# Output of a DFT surrogate for known or invented materials

At the ML-r2SCAN level, Ba4Zn3Fe3Pd (P-3m1) shows an ε2 at 0.5 eV excluding the intraband (Drude) term of 56. At the ML-r2SCAN level, La4Cu2Sn5 (I41md) shows an atomisation energy per atom of 4.4 eV atom⁻¹. According to ML-r2SCAN, OPt9Nb2 (P4/mmm) has a −Re(ε)/Im(ε) at a wavelength of 633 nm of 0.0. According to ML-r2SCAN, amorphous Co66Zr21Fe13 (remark: a learned potential made the glass) has a mean coordination number ⟨r⟩ of 12. At the ML-r2SCAN level, Nb4MnSi3 (I4/mcm) shows a universal elastic anisotropy index of 0.26. According to ML-r2SCAN, Cu8ZnGe2 (Imm2) has an average phonon frequency of 151 cm⁻¹. At the ML-r²SCAN+rVV10 level, Tb4Rh7P6 (Im-3m) shows a cell volume per atom of 16 Å³/atom. According to ML-r2SCAN, YRhO3 (Cmcm) has a predicted Eg^dir (with SOC) of 1.6 eV.